# Values estimated by a neural network for known or invented materials (not calculations)

melt-quenched amorphous 36.3Bi2O3–26.7ZrO2–25.2TiO2–11.9Al2O3 (mol%) by ML-r²SCAN+rVV10 (remark: a learned potential made the glass) => formation energy per atom -2.4 eV atom⁻¹
amorphous Si57La30P13 oxide by ML-r²SCAN+rVV10 (remark: a learned potential made the glass) => formation energy per atom -3.2 eV atom⁻¹